{"compound": "Hf4MoN4", "space_group": "I4/m", "system": "neutral N vacancy, N-rich", "method": "ML-r²SCAN", "E_f [eV]": 3.59}
{"compound": "C30H28N2O4", "space_group": "P-1", "method": "ML-r2SCAN+rVV10", "estimated VBM–CBM gap [eV]": 2.48}
{"compound": "Be7C2N2", "space_group": "R3m, No. 160", "method": "ML-r²SCAN", "mh* [m_e]": 0.71}
{"compound": "KInBr3", "space_group": "P-3, No. 147", "system": "hydrogen interstitial (H(i))", "method": "ML-r2SCAN+rVV10 with HSE06 band edges", "remark": "further charges may be stable", "(0/1+) defect level above the top of the valence band [eV]": 2.16}
{"compound": "Pt7CdGe2", "space_group": "I4/mmm", "system": "(101) surface", "method": "ML-r²SCAN", "work function φ [eV]": 4.87}
{"compound": "In4Nb3O6(012)", "space_group": "P21/m, No. 11", "method": "an ML model of the study of adsorption in HSE06+D4 (starting from r2SCAN's structures)", "adsorption energy of hydrogen from HSE06 with the D4 dispersion correction [eV]": -0.62}
{"compound": "SnSi2S6", "space_group": "C2/c", "system": "(010) surface", "method": "ML-r²SCAN", "γ_surf [J m-2]": 0.34}
{"compound": "TiMoFeRu3GaGe", "space_group": "P4/nmm", "method": "ML-r²SCAN", "intraband plasma frequency [eV]": 2.44}
{"compound": "P6/mmm AlB2(10-12) on P4/nmm LaCuOSe(102)", "method": "ML-r2SCAN+rVV10", "remark": "this method failed a lab check", "work of separation [J m-2]": 1.44}
{"compound": "P42/nmc ZrO2(001) on Pm-3m KHgF3(100)", "method": "ML-r2SCAN+rVV10 with HSE06 band edges", "barrier height for holes going from ZrO2 to KHgF3 [eV]": -0.46}
{"compound": "Hf3Sc42Sn14N7O12", "space_group": "Pmm2", "system": "(101) surface", "method": "ML-r²SCAN", "work function φ [eV]": 3.42}
{"compound": "MnCu3", "space_group": "I4/mmm, No. 139", "method": "ML-r²SCAN", "remark": "without LO-TO splitting", "highest Γ-point phonon frequency [cm⁻¹]": 242}